Machine-learning estimates for materials that may not exist.

We ran ML-r²SCAN on La2Zr4Ti2Sr9 (space group C2/m) and found that its bulk modulus K is 21.9 GPa.
When Zn0.1875Mg0.8125S/In0.4375Al0.5625Sb on InAs(001) is calculated with ML-HSE06 + spin-orbit coupling (remark: this method failed a lab check), the ΔEv (Zn0.1875Mg0.8125S relative to In0.4375Al0.5625Sb) is -2.25 eV.
When the junction between PbHf0.75Sn0.25O3 and NaTa0.5Sb0.5O3 (substrate: SrTiO3(001)) is calculated with an ML model of a dielectric-dependent hybrid + spin-orbit coupling (remark: this method failed a lab check), the ΔEv (PbHf0.75Sn0.25O3 relative to NaTa0.5Sb0.5O3) is 1.41 eV.
We ran an ML model of the study of adsorption in HSE06+D4 (starting from r2SCAN's structures) on LaCo2As2(001) surface (space group P4/nmm) and found that its energy of adsorption of hydrogen from D4-corrected HSE06 is -0.72 eV.
When Sc0.44Si0.44Ca0.12O1.207N0.302 glass is calculated with an ML model of a learned potential, the mass density ρm is 3.23 g cm⁻³.
We ran ML-HSE06 with spin-orbit coupling where it matters, over all directions on CdPbC4S2N4O2 (space group Pm) (carriers: electrons) and found that its me* is 1.73 m_0.
When two-layer PdPS is calculated with ML-r2SCAN+rVV10 (remark: this method failed a lab check), the energy per unit area required to separate the layers is 0.440 J m⁻².
When amorphous Ti80Ge14Hf6 oxide is calculated with ML-r2SCAN+rVV10 (remark: a learned potential made the glass), the ΔE_form is -3.11 eV/atom.
We ran ML-r2SCAN+rVV10 with HSE06 band edges on TiSb2 (101)/Dy2O3 (110) (remark: this method failed a lab check; 4f levels left out) and found that its n-type Schottky barrier height is 1.62 eV.
When the V_H defect in C10H14Cu2I2N4Se2 (space group P21/c) is calculated with ML-r2SCAN+rVV10 with HSE06 band edges (remark: further charges may be stable), the charge-state transition level (0/-) referenced to the VBM is 1.89 eV.
We ran ML-r2SCAN+rVV10 with HSE06 band edges on LiZn (111)/MgAl2O4 (100) (remark: this method failed a lab check) and found that its n-type Schottky barrier height is 2.63 eV.
When the junction between In0.6875Ga0.3125As and GaP0.4375Sb0.5625 (substrate: In0.75Al0.25As(001)) is calculated with ML-HSE06 + spin-orbit coupling (remark: this method failed a lab check), the ΔEv (In0.6875Ga0.3125As relative to GaP0.4375Sb0.5625) is -0.35 eV.
When amorphous Si63Al19Ti11B7 oxide is calculated with ML-r2SCAN with HSE06's shift (remark: a learned potential made the glass; this method failed a lab check), the estimated Tauc gap energy ET is 4.67 eV.
We ran ML-r2SCAN+rVV10 on SiB6CP6 (space group R3m) and found that its formation enthalpy is -0.40 eV/atom.
We ran ML-HSE06 on ZnTiNb2O8 (space group P2) and found that its electronic contribution to the dielectric constant is 5.10.
We ran ML-HSE06 on Ag3CrO4Cl (space group P4/nmm) and found that its electronic contribution to the dielectric constant is 4.62.
When Sc3TaO7 (space group Cmcm) is calculated with ML-r²SCAN, the shear modulus of elasticity is 101 GPa.
When HfO2 with a largely disordered AlHf overlayer is calculated with ML-r²SCAN (remark: a learned potential made the glass; this method failed a lab check), the metal gate effective work function is 3.60 eV.
When Fm-3m Al(100) on P4/nmm AcOBr(001) is calculated with ML-r2SCAN+rVV10 with HSE06 band edges (remark: this method failed a lab check), the n-type Schottky barrier height is 1.82 eV.
When BaS (100) with a MgMoN2 (10-12) overlayer, fit 2 is calculated with ML-r2SCAN+rVV10 with HSE06 band edges, the ΔEv (MgMoN2 relative to BaS) is 2.01 eV.
We ran ML-HSE06 + spin-orbit coupling on the junction between Si0.9375Ge0.0625 and Si0.875Ge0.0625Sn0.0625 (substrate: Si(001)) (remark: this method failed a lab check) and found that its ΔEv (Si0.9375Ge0.0625 relative to Si0.875Ge0.0625Sn0.0625) is -0.27 eV.
We ran ML-r2SCAN+U on Mg3Ti3Nb2O16 (space group P1) and found that its bulk modulus K is 137 GPa.
We ran ML-r2SCAN+rVV10 on Zn2AlSbSe2 (space group C222) (remark: without LO-TO splitting) and found that its highest phonon wavenumber at q = 0 (without LO–TO splitting) is 364 1/cm.
When glassy Ti45Ir25W30 is calculated with ML-r²SCAN (remark: a learned potential made the glass), the material density is 13.12 g cm⁻³.